Q: What does ML-r2SCAN+rVV10 give for monolayer titanium trisulfide contacted by indium (001)?
A: The unrelaxed work of separation W_sep is 0.47 J/m2.

Task: estimate the ML-r2SCAN+rVV10 result for monolayer molybdenum disulfide contacted by molybdenum (110).
Answer: unrelaxed work of separation W_sep 1.93 J/m2

Q: What does ML-r2SCAN+rVV10 give for monolayer PbI2 on HfTe2?
A: The unrelaxed work of separation W_sep is 0.20 J/m2.

Q: What does ML-r2SCAN+rVV10 give for monolayer hafnium disulfide contacted by silver (110)?
A: The unrelaxed work of separation W_sep is 0.82 J/m2.

Q: What does ML-r2SCAN+rVV10 give for monolayer h-BN contacted by molybdenum (111)?
A: The unrelaxed work of separation W_sep is 0.52 J/m2.

Q: What does ML-r2SCAN+rVV10 give for monolayer Sb2Te3 on Ni(100)?
A: The unrelaxed work of separation W_sep is 2.68 J/m2.

Q: What does ML-r2SCAN+rVV10 give for monolayer WSi2N4 contacted by Nb2CS2?
A: The unrelaxed work of separation W_sep is 0.34 J/m2.

Task: estimate the ML-r2SCAN+rVV10 result for monolayer bismuth oxyiodide contacted by vanadium ditelluride.
Answer: unrelaxed work of separation W_sep 0.23 J/m2